Within ML-r2SCAN, a neutral vacant Zn site (Va_Zn) in Ta4PtZn2 (space group P6_222) (Zn-rich) is found to have a formation energy of 2.40 eV.
A neutral Si vacancy in HfTi3Si4 (space group R-3m) (Si-rich) was studied in ML-r2SCAN, where its formation energy equals 1.76 eV.
Within ML-r2SCAN, a neutral Ni vacancy in Sc3Ni6Sn5 (space group Immm) (Ni-rich) is found to have a formation energy of 0.55 eV.
Within ML-r2SCAN, a neutral vacant Cr site (Va_Cr) in CrAg2 (space group P6_422) (Cr-rich) is found to have a formation energy of 0.92 eV.